amorphous Ge14As44Se42 (at.%)
functional: ML-r2SCAN+D3
remark: a learned potential made the glass
formation energy E_f: 0.0 eV atom⁻¹

amorphous Si0.62Ta0.38O1.59N0.4
functional: ML-DFT (r2SCAN)
remark: a learned potential made the glass
formation energy E_f: -2.5 eV atom⁻¹

amorphous Sc0.69Ge0.31O1.12N0.35
functional: ML-DFT (r2SCAN)
remark: a learned potential made the glass
formation energy E_f: -2.6 eV atom⁻¹

amorphous Al40Ti37Si23 oxide
functional: ML-DFT (r2SCAN)
remark: a learned potential made the glass
formation energy E_f: -3.0 eV atom⁻¹

amorphous As15Sb14Se71 (at.%)
functional: ML-r2SCAN+D3
remark: a learned potential made the glass
formation energy E_f: 0.0 eV atom⁻¹

amorphous Ge23Te39Se38 (at.%)
functional: ML-r2SCAN+D3
remark: a learned potential made the glass
formation energy E_f: 0.0 eV atom⁻¹

amorphous Ga11As18Te48S23 (at.%)
functional: ML-r2SCAN+D3
remark: a learned potential made the glass
formation energy E_f: -0.1 eV atom⁻¹

amorphous SiO2–Sc2O3 (91.3 mol% SiO2, 8.7 mol% Sc2O3)
functional: ML-DFT (r2SCAN)
remark: a learned potential made the glass
formation energy E_f: -3.0 eV atom⁻¹